# Estimates from a network trained on simulations for known or invented materials (not calculations)

With ML-DD-RSH-CAM, we obtain for Se vacancy in WSeS in P-3m1 (remark: further charges may be stable) a trap level E_t − E_v (1-/0) of 1.10 eV.